compound & symmetry & case & functional & result \\
\hline
1L-phosphorene in contact with Ca₂N & - & - & ML-r2SCAN+rVV10 & energy per unit area to separate the interface into unrelaxed slabs 1.83 J/m² \\
RbTb2Ag3Te5 & Cmcm & neutral Te vacancy, Te-rich & ML-r2SCAN+rVV10 & formation energy 2.21 eV \\